Estimated by a model fitted to DFT

Bi<sub>4</sub>Se<sub>3</sub>(0001) [R-3m]/Cr<sub>3</sub>C<sub>2</sub>(100) [Pnma] junction | surrogate r2SCAN+rVV10 | work of separation 2.19 J/m²
Sn(101) [I4<sub>1</sub>/amd]/TaSb<sub>2</sub>(10-1) [C2/m] junction | surrogate r2SCAN+rVV10 | work of separation 0.95 J/m²
SiO<sub>2</sub>(100) [I-42d]/NaBr(110) [Fm-3m] junction | surrogate r2SCAN+rVV10 | work of separation 1.4 J/m²
LaAlO<sub>3</sub>(10−14)–Au(111) interface | surrogate r2SCAN+rVV10 (remark: this method failed a lab check: a work of adhesion's change between two substrates) | work of separation 0.78 J/m²
P-6m2 MoP(0001) on P-6m2 TaN(10-11) | surrogate r2SCAN+rVV10 | work of separation 5.24 J/m²
Mg<sub>2</sub>NF(001) [I4<sub>1</sub>/amd]/BaHfN<sub>2</sub>(001) [P4/nmm] junction | surrogate r2SCAN+rVV10 | work of separation 1.56 J/m²
Nb<sub>3</sub>Ge(100) [Pm-3n]/LuS(100) [Fm-3m] junction | surrogate r2SCAN+rVV10 | work of separation 2.38 J/m²
V<sub>3</sub>Si(100) [Pm-3n]/BiVO<sub>4</sub>(110) [C2/c] junction | surrogate r2SCAN+rVV10 (remark: this method failed a lab check: work of separation) | work of separation 2.75 J/m²
P63/mmc Co(0001) on F-43m TbNiSb(110) | surrogate r2SCAN+rVV10 (remark: this method failed a lab check: work of separation) | work of separation 2.79 J/m²
P42/mnm TaO2(100) on Pm-3m TmIn3(110) | surrogate r2SCAN+rVV10 | work of separation 1.25 J/m²
P6/mmm NbB2(0001) on I4/mmm La2O2Te(102) | surrogate r2SCAN+rVV10 (remark: this method failed a lab check: work of separation) | work of separation 1.16 J/m²
V(111) [Im-3m]/ZrNi<sub>3</sub>(10-10) [P6<sub>3</sub>/mmc] junction | surrogate r2SCAN+rVV10 | work of separation 4.74 J/m²
CoSi<sub>2</sub>(110) [Fm-3m]/TiSi<sub>2</sub>(021) [Cmcm] junction | surrogate r2SCAN+rVV10 | work of separation 3.03 J/m²
YCo<sub>5</sub>(0001) [P6/mmm]/Ti(0001) [P6<sub>3</sub>/mmc] junction | surrogate r2SCAN+rVV10 | work of separation 5.32 J/m²
Sn(110) [I4<sub>1</sub>/amd]/C(100) [Fd-3m] junction | surrogate r2SCAN+rVV10 (remark: this method failed a lab check: work of separation) | work of separation 3.15 J/m²
NiGe(111)–Ce(111) interface | surrogate r2SCAN+rVV10 (remark: this method has passed no lab check, and failed one on pairs that react) | work of separation 2.87 J/m²